compound & symmetry & theory & electron effective mass along [001] [m_e] \\
\hline
RbICl2 & R-3m & ML-r²SCAN+rVV10 & 0.39 \\